Approximate values from a learned model for materials that may not exist.

At the ML model of a learned potential level, amorphous Si49Pt42La9 oxynitride with 37% N shows a mass density ρm of 4.67 g cm⁻³.

According to an ML model of the study of adsorption in HSE06 (starting from r²SCAN's structures), hexagonal perovskite Ba₃MgRu₂O₉(11-20) surface has a HSE06 ΔE_ads(H) of -1.18 eV.

At the ML-r²SCAN with hybrid band edges level, the SiGe–a-Zr₀.₆Al₀.₄O₀.₇₂N₀.₇₂ interface (remark: a learned potential made the glass; this method failed a lab check) shows an electron tunneling barrier of 0.96 eV.

According to ML-r²SCANh, hexagonal ErGaO₃ (remark: 4f levels left out) has a predicted band gap of 4.60 eV.